* amorphous germanium-antimony-selenium (4 at.% Ge, 3 at.% Sb and 93 at.% Se): ML-r²SCAN+rVV10 (remark: a learned potential made the glass) ΔEf 0.05 eV atom⁻¹
* MgCu4Zn3 [P2/m]: ML-r2SCAN ΔEf -0.09 eV atom⁻¹
* monolayer antimonene in contact with PtTe: ML-r²SCAN+rVV10 with HSE06 band edges (remark: this method failed a lab check) electron Schottky barrier 1.11 eV
* a-Mg-Al-Ti-Si-O (cation ratio Mg:Al:Ti:Si = 55:25:12:8): ML-r2SCAN (remark: a learned potential made the glass) formation energy E_f -2.99 eV atom⁻¹
* Ga2ScCu2KS6 [P-3, no. 147]: ML-HSE06 ε∞ 5.51
* Na2Ca2AlP3O12 [C2/c, no. 15]: ML-r2SCAN static k value 9.4
* FeSbF8 [C2/m, no. 12]: ML-DD-r²SCANH with spin-orbit coupling predicted E_gap 8.18 eV
* MgAg2SiSSe3 [Cm, no. 8], Mn on the Mg site: ML-HSE06 (remark: further charges may be stable) (+/0) CTL above the VBM 0.01 eV